Estimates, from a fitted model

For each compound: ML-estimated band gap [eV]; ML-estimated highest zone-centre phonon frequency [cm-1]; ML-estimated bulk modulus K [gigapascals]
ZnFe₂TeO₃ 1.28 600 80
Zr₂MnO₆ (C2/m) 2.22 755 183
Mn3Nb2S11 1.33 436 44.2
YbLa0.8Sm0.2Se3 (Cmcm) 1.30 209 66
Ca0.56Nd1.44CoO4 1.65 678 145
CuNd2Ge2O7.92S0.08 2.97 886 111
HfS₀.₈₅Se₁.₁₅ 1.49 304 37.4
MgNaP (F4̄3m) 1.86 317 43.9
Ba3LaAlP4 1.26 398 45.1
Bi₂CrO₁₁Br₂ 2.68 940 43.0
GaAs₀.₀₇P₀.₉₃ (F4̄3m) 2.18 379 85
NaCl₀.₈Br₀.₂ 7.72 186 24.3
Li2Ga2SiSe6 3.11 459 35.0
Zn₂MoP₂O₁₀ 3.60 1240 57
Ca₂Ge₃O₇.₉₂S₀.₀₈ 4.84 831 145
C0.7N0.3 3.33 2232 25.1
H₈SeN₂Cl₆ 3.25 2476 11.6
NaTlS₁.₉₅Se₀.₀₅ 2.10 335 27.5
MgB1.25La0.75O4 6.68 1328 127
Zn₀.₇Eu₀.₃Sb₂Cd₂ 0.27 167 44.8
Na₂.₂₅K₀.₇₅SeH 3.48 746 24.6
ZnIn₀.₄Al₀.₆GaTe₄ 1.68 311 35.5
Gd3Mg0.5Si0.9Ge0.1S7 2.82 523 71
K₆Mn₂MoCl₁₄ 2.64 326 19.5